Surrogate-model predictions for materials that may not exist

At the ML-r²SCAN+rVV10 with HSE06 band edges level, Cu(001) on BaSO4(001) (baryte structure) shows an n-type SBH of 3.87 eV.